ML estimates for known or invented materials

Crystal	Space group	Case	Functional	Remark	Result
orthorhombic YF3(010)/tetragonal HfSiO4(100) stack	-	-	ML-r2SCAN+rVV10	this method failed a lab check	work of separation 1.20 J/m²
CrV4HfB2C4	P6/mmm	(10-13) facet	ML-r2SCAN	-	work function 4.10 eV
Na2MgGeO4	Pmn21	-	ML-r2SCAN	-	electronic permittivity 2.61
GaMg4CsSb3P	Pmm2	-	ML-HSE06	-	predicted band gap 0.92 eV
crystalline W3VN4/a-HfO2 interface, interfacial oxygen 4.5 nm⁻²	-	-	ML-r2SCAN	a learned potential made the glass; this method failed a lab check	effective work function 4.85 eV
SnZnBi2O6	P2_1/c	magnesium at the bismuth position	an ML model of the study of a defect (r2SCAN, against HSE06's band edges, with one trapped carrier's self-interaction removed)	further charges may be stable	defect's formation energy in mid-gap, under the growth that favours it 0.55 eV
GaY3O	R3c	-	ML-r2SCAN+rVV10	-	bulk modulus 79 GPa
Zn2NiLu	Pnma	-	ML-r2SCAN	-	shear modulus 41.8 GPa
WPtMo2Fe8	P3m1	-	ML-r2SCAN	-	predicted band gap 0.00 eV
AlGaAg2S4	P-3m1	(10-10) facet	ML-r2SCAN	-	adsorption energy of O by r2SCAN 1.65 eV
ThGaO2N	P3m1	-	ML-r2SCAN	-	shear modulus 76 GPa
Ca3Sr	Pm-3m	(210) facet	ML-r2SCAN	-	work function 2.79 eV